Surrogate-model predictions

Q: What does ML-HSE06 give for the C interstitial next to B-site Ge in hexagonal boron nitride?
A: The E_b (> 0 is attractive) for (Ge(B)-C(i))′′′ formed from Ge(B)′ + C(i)′′ is -0.02 eV.

Task: estimate the ML-predicted HSE06 result for Sc-site Cu next to O-site Br in cubic scandium(III) oxide (Ia-3).
Answer: E_b (> 0 is attractive) for (Br(O)-Cu(Sc))′′′ formed from Br(O)′ + Cu(Sc)′′ 1.09 eV